Predictions of a model fitted to DFT for known or invented materials.

Compound; Space group; Theory; Result
scandium titanium silicide Sc8Ti7Si49; No. 223; ML-r²SCAN, quasi-harmonic to first order; mean linear thermal expansion coefficient at 300 K from r2SCAN 9.0 ×10⁻⁶ K⁻¹
strontium niobium oxide Sr4Nb25O40; No. 10; ML-r²SCAN, quasi-harmonic to first order; mean linear thermal expansion coefficient at 300 K from r2SCAN 6.5 ×10⁻⁶ K⁻¹
Be3Si; Fm-3m; ML-r²SCAN; direction-averaged coefficient of linear thermal expansion (CLTE) at 300 K 20.8 ×10⁻⁶ K⁻¹
AuScW2O8; P2/c; ML-r²SCAN, quasi-harmonic to first order; mean linear thermal expansion coefficient at 300 K from r2SCAN 5.3 ×10⁻⁶ K⁻¹
nickel selenide Ni2Se; No. 129; ML-r²SCAN; direction-averaged coefficient of linear thermal expansion (CLTE) at 300 K 16.7 ×10⁻⁶ K⁻¹
MgAlV2BO9; Pmn21; ML-r²SCAN, quasi-harmonic to first order; mean linear thermal expansion coefficient at 300 K from r2SCAN 6.4 ×10⁻⁶ K⁻¹
Al7Mg; Fm-3m; ML-r²SCAN; direction-averaged coefficient of linear thermal expansion (CLTE) at 300 K 18.5 ×10⁻⁶ K⁻¹
TaCaNF4; No. 15; ML-r²SCAN, quasi-harmonic to first order; mean linear thermal expansion coefficient at 300 K from r2SCAN 15.8 ×10⁻⁶ K⁻¹
lithium cobalt chromium sulfide Li2CoCrS4; No. 12; ML-r²SCAN; direction-averaged coefficient of linear thermal expansion (CLTE) at 300 K 16.6 ×10⁻⁶ K⁻¹
zirconium tantalum silicide Zr2Ta5Si4; No. 1; ML-r²SCAN; direction-averaged coefficient of linear thermal expansion (CLTE) at 300 K 6.2 ×10⁻⁶ K⁻¹
rubidium niobium silver oxide RbNb6AgO16; No. 14; ML-r²SCAN, quasi-harmonic to first order; mean linear thermal expansion coefficient at 300 K from r2SCAN 7.5 ×10⁻⁶ K⁻¹
V9Al3Sc6Se8S18; No. 2; ML-r²SCAN, quasi-harmonic to first order; mean linear thermal expansion coefficient at 300 K from r2SCAN 9.1 ×10⁻⁶ K⁻¹
Ti4InSb5Ru2; No. 5; ML-r²SCAN, quasi-harmonic to first order; mean linear thermal expansion coefficient at 300 K from r2SCAN 8.4 ×10⁻⁶ K⁻¹
Cu2Ni3; I4/mmm; ML-r²SCAN, quasi-harmonic to first order; mean linear thermal expansion coefficient at 300 K from r2SCAN 12.9 ×10⁻⁶ K⁻¹
iron cobalt silicide FeCoSi; No. 164; ML-r²SCAN, quasi-harmonic to first order; mean linear thermal expansion coefficient at 300 K from r2SCAN 10.5 ×10⁻⁶ K⁻¹
calcium gallium silicide Ca3GaSi3; No. 44; ML-r²SCAN; direction-averaged coefficient of linear thermal expansion (CLTE) at 300 K 14.2 ×10⁻⁶ K⁻¹